Estimated by a model fitted to DFT

[ML-estimated r²SCAN+rVV10] SrCaSi(001)/ZnO2H2(010) junction: work of separation = 2.11 J m-2
[ML-estimated r²SCAN+rVV10] V2AlC(0001)/SiO2(110) [I-42d] junction (remark: this method failed a lab check: work of separation): work of separation = 2.72 J m-2
[ML-estimated r²SCAN+rVV10] P21/m TaS3(10-1) on P63/mmc GaSe(0001) (remark: this method failed a lab check: work of separation): work of separation = 0.21 J m-2
[ML-estimated r²SCAN+rVV10] ScAl3(110)/AuSn4(110) junction: work of separation = 1.89 J m-2
[ML-estimated r²SCAN+rVV10] Os(0001) in contact with anti-anatase-structured Mo2N(001) (remark: this method has passed no lab check, and failed one on pairs that react): work of separation = 4.24 J m-2
[ML-estimated r²SCAN+rVV10] Pt(110)/Pd4S(100) junction: work of separation = 3.6 J m-2
[ML-estimated r²SCAN+rVV10] Ti(10-10)/Ni3P(110) junction: work of separation = 4.29 J m-2
[ML-estimated r²SCAN+rVV10] P63mc Ru7B3(0001) on Pnma TiSi(001): work of separation = 5.1 J m-2
[ML-estimated r²SCAN+rVV10] LaZn5(0001)/CaGa4O7(100) junction (remark: this method failed a lab check: work of separation): work of separation = 2.26 J m-2
[ML-estimated r²SCAN+rVV10] KYS2(10-14)/CuAlTe2(110) junction: work of separation = 0.5 J m-2
[ML-estimated r²SCAN+rVV10] SrCuAs(10-10)/cubic CdS(100) junction: work of separation = 0.96 J m-2
[ML-estimated r²SCAN+rVV10] HfRu(110)/YPt2(110) junction: work of separation = 3.57 J m-2
[ML-estimated r²SCAN+rVV10] Mo2B(211)/Pd3S(001) junction: work of separation = 3.35 J m-2
[ML-estimated r²SCAN+rVV10] tetragonal HfO2(001)/BaH2(100) junction: work of separation = 1.27 J m-2
[ML-estimated r²SCAN+rVV10] PdGe(101)/cubic C(110) junction (remark: this method failed a lab check: work of separation): work of separation = 3.34 J m-2
[ML-estimated r²SCAN+rVV10] Cmcm YSi(001) on Pm-3m TiTc(100): work of separation = 3.98 J m-2
[ML-estimated r²SCAN+rVV10] CuAu(101) in contact with ZrO2(001) (baddeleyite type) (remark: this method failed a lab check: a work of adhesion's change between two substrates): work of separation = 1.05 J m-2
[ML-estimated r²SCAN+rVV10] Nb(100)/Ca4Sb2O(001) junction (remark: this method failed a lab check: work of separation): work of separation = 1.63 J m-2
[ML-estimated r²SCAN+rVV10] NiAs(10-10)/Cs2ZrCl6(100) junction (remark: this method failed a lab check: work of separation): work of separation = 0.17 J m-2
[ML-estimated r²SCAN+rVV10] V3Sn(110)/In(110) junction: work of separation = 3.07 J m-2
[ML-estimated r²SCAN+rVV10] monoclinic HfZrO4(001) [ferroelectric hafnia (100)]/Ge4As2Te7(0001) junction: work of separation = 0.44 J m-2
[ML-estimated r²SCAN+rVV10] FePt(001)/tetragonal HfO2(101) junction (remark: this method failed a lab check: work of separation): work of separation = 1.8 J m-2
[ML-estimated r²SCAN+rVV10] In(101)/LaS(100) junction: work of separation = 1.2 J m-2
[ML-estimated r²SCAN+rVV10] Rh(111) in contact with TiAl-ended antiperovskite-structured Ti3AlC(001) (remark: this method has passed no lab check, and failed one on pairs that react): work of separation = 4.83 J m-2
[ML-estimated r²SCAN+rVV10] YCo5(0001)/LaPd3(100) junction: work of separation = 3.59 J m-2
[ML-estimated r²SCAN+rVV10] P42/mnm RuO2(101) on P-31m SrSb2O6(11-20) (remark: this method failed a lab check: work of separation): work of separation = 1.48 J m-2
[ML-estimated r²SCAN+rVV10] FePt(101)/Ba2PCl(0001) junction (remark: this method failed a lab check: work of separation): work of separation = 0.7 J m-2
[ML-estimated r²SCAN+rVV10] bcc W(110)/ErAs(100) junction: work of separation = 2.59 J m-2
[ML-estimated r²SCAN+rVV10] Cu3Al(001)/TaC(100) junction: work of separation = 2.18 J m-2
[ML-estimated r²SCAN+rVV10] Pnma K2SO4(100) on P-3m1 MgAl2C2(0001): work of separation = 0.47 J m-2
[ML-estimated r²SCAN+rVV10] HfMo2(110)/Sr2SnS4(100) junction (remark: this method failed a lab check: work of separation): work of separation = 2.45 J m-2
[ML-estimated r²SCAN+rVV10] NbGe2(10-10)/CaO(100) junction (remark: this method failed a lab check: work of separation): work of separation = 1.34 J m-2